Al$_{0.5}$Ga$_{0.5}$As$_{0.125}$Sb$_{0.875}$–In$_{0.25}$Al$_{0.1875}$Ga$_{0.5625}$As$_{0.5}$Sb$_{0.5}$ heterointerface on InAs(110); ML-HSE06 with spin–orbit coupling; estimated band gap E$_{g}$ of the second layer 0.545 eV
SiGe (90.625% Ge)–InAlP (62.5% In) heterointerface on GaSb(001); ML-HSE06 with spin–orbit coupling; estimated band gap E$_{g}$ of the second layer 1.36 eV
CdMgTe (75% Cd)–Hg$_{0.375}$Cd$_{0.625}$Se$_{0.5625}$S$_{0.4375}$ heterointerface on InSb(001); ML-HSE06 with spin–orbit coupling; estimated band gap E$_{g}$ of the second layer 0.349 eV
In0.4375Ga0.5625Sb/InAs on GaSb(001); ML-HSE06 with spin–orbit coupling; estimated band gap E$_{g}$ of the second layer 0.251 eV
InAlAs (25% In)–InAlAs (31.25% In) heterointerface on GaAs(001); ML-HSE06 with spin–orbit coupling; estimated band gap E$_{g}$ of the second layer 1.73 eV
InAlP (93.75% In)–AlAsSb (18.75% Sb) heterointerface on InAs$_{0.75}$P$_{0.25}$(001); ML-HSE06 with spin–orbit coupling; estimated band gap E$_{g}$ of the second layer 1.24 eV
In$_{0.0625}$Al$_{0.4375}$Ga$_{0.5}$N–AlN heterointerface on GaN(0001); ML-HSE06 with spin–orbit coupling; estimated band gap E$_{g}$ of the second layer 5.06 eV
AlGaSb (25% Al)–GaAsSb (81.25% Sb) heterointerface on Hg$_{0.1875}$Cd$_{0.8125}$S(110); ML-HSE06 with spin–orbit coupling; estimated band gap E$_{g}$ of the second layer 0.618 eV
AlGaAs (68.75% Al)–MgS heterointerface on Si$_{0.9375}$Sn$_{0.0625}$(001); ML-HSE06 with spin–orbit coupling; estimated band gap E$_{g}$ of the second layer 4.23 eV
AlGaN (25% Al)–In$_{0.125}$Al$_{0.5625}$Ga$_{0.3125}$N heterointerface on GaN(0001); ML-HSE06 with spin–orbit coupling; estimated band gap E$_{g}$ of the second layer 3.74 eV
InGaAs (68.75% In)–Al$_{0.3125}$Ga$_{0.6875}$As$_{0.5}$Sb$_{0.5}$ heterointerface on In$_{0.25}$Al$_{0.75}$As(001); ML-HSE06 with spin–orbit coupling; estimated band gap E$_{g}$ of the second layer 1.22 eV
GaAsP (31.25% P)–InGaAs (56.25% In) heterointerface on AlAs$_{0.4375}$Sb$_{0.5625}$(001); ML-HSE06 with spin–orbit coupling; estimated band gap E$_{g}$ of the second layer 0.513 eV
In0.25Al0.75As/In0.0625Ga0.9375As on In0.25Ga0.75As(001); ML-HSE06 with spin–orbit coupling; estimated band gap E$_{g}$ of the second layer 0.96 eV
In0.5625Al0.4375As0.5Sb0.5/In0.75Ga0.25As on GaAs(001); ML-HSE06 with spin–orbit coupling; estimated band gap E$_{g}$ of the second layer 0.498 eV
ZnS$_{0.125}$Se$_{0.375}$Te$_{0.5}$–AlAsP (18.75% P) heterointerface on GaAs(110); ML-HSE06 with spin–orbit coupling; estimated band gap E$_{g}$ of the second layer 2.01 eV
InAsP (43.75% P)–Al$_{0.375}$Ga$_{0.625}$As$_{0.5625}$Sb$_{0.4375}$ heterointerface on InP(001); ML-HSE06 with spin–orbit coupling; estimated band gap E$_{g}$ of the second layer 1.21 eV
Cd$_{0.4375}$Mg$_{0.5625}$S$_{0.5}$Se$_{0.5}$–In$_{0.25}$Al$_{0.75}$As$_{0.1875}$P$_{0.8125}$ heterointerface on GaAs(001); ML-HSE06 with spin–orbit coupling; estimated band gap E$_{g}$ of the second layer 2.07 eV
Hg$_{0.1875}$Mg$_{0.8125}$S$_{0.75}$Te$_{0.25}$–CdSe heterointerface on InP(001); ML-HSE06 with spin–orbit coupling; estimated band gap E$_{g}$ of the second layer 1.33 eV
HgMgS (31.25% Hg)–GaAs heterointerface on GaAs(001); ML-HSE06 with spin–orbit coupling; estimated band gap E$_{g}$ of the second layer 1.30 eV
Si0.75Ge0.25/Si0.59375Ge0.40625 on Ge(110); ML-HSE06 with spin–orbit coupling; estimated band gap E$_{g}$ of the second layer 0.87 eV
In0.375Al0.4375Ga0.1875As/GaAs0.5Sb0.5 on InAs(001); ML-HSE06 with spin–orbit coupling; estimated band gap E$_{g}$ of the second layer 0.376 eV
GaAsP (18.75% P)–InGaAs (62.5% In) heterointerface on GaAs(001); ML-HSE06 with spin–orbit coupling; estimated band gap E$_{g}$ of the second layer 0.594 eV
AlGaAs (18.75% Al)–AlAsSb (43.75% Sb) heterointerface on InP(001); ML-HSE06 with spin–orbit coupling; estimated band gap E$_{g}$ of the second layer 1.54 eV
Zn0.1875Cd0.8125Se/CdS on ZnTe(110); ML-HSE06 with spin–orbit coupling; estimated band gap E$_{g}$ of the second layer 1.76 eV
In$_{0.1875}$Al$_{0.6875}$Ga$_{0.125}$N–GaSb heterointerface on In$_{0.125}$Ga$_{0.875}$N(0001); ML-HSE06 with spin–orbit coupling; estimated band gap E$_{g}$ of the second layer 0.64 eV
In$_{0.1875}$Al$_{0.8125}$As$_{0.5}$P$_{0.5}$–GaAsP (12.5% P) heterointerface on GaAs(001); ML-HSE06 with spin–orbit coupling; estimated band gap E$_{g}$ of the second layer 1.40 eV
MgSTe (75% Te)–InAs heterointerface on CdTe(110); ML-HSE06 with spin–orbit coupling; estimated band gap E$_{g}$ of the second layer 0.090 eV
In0.6875Ga0.3125As0.4375Sb0.5625/InAs0.5Sb0.5 on In0.25Al0.75Sb(001); ML-HSE06 with spin–orbit coupling; estimated band gap E$_{g}$ of the second layer 0.094 eV
In0.9375Ga0.0625P/In0.5625Ga0.4375Sb on InAs(001); ML-HSE06 with spin–orbit coupling; estimated band gap E$_{g}$ of the second layer 0.255 eV
AlGaP (93.75% Al)–In$_{0.125}$Ga$_{0.875}$As$_{0.125}$Sb$_{0.875}$ heterointerface on AlAs$_{0.75}$Sb$_{0.25}$(001); ML-HSE06 with spin–orbit coupling; estimated band gap E$_{g}$ of the second layer 0.510 eV
AlGaN (18.75% Al)–InAlN (25% In) heterointerface on Al$_{0.25}$Ga$_{0.75}$N(0001); ML-HSE06 with spin–orbit coupling; estimated band gap E$_{g}$ of the second layer 3.48 eV
Hg$_{0.25}$Zn$_{0.6875}$Cd$_{0.0625}$S$_{0.5}$Se$_{0.5}$–Hg$_{0.0625}$Zn$_{0.9375}$Se$_{0.375}$Te$_{0.625}$ heterointerface on InP(001); ML-HSE06 with spin–orbit coupling; estimated band gap E$_{g}$ of the second layer 1.65 eV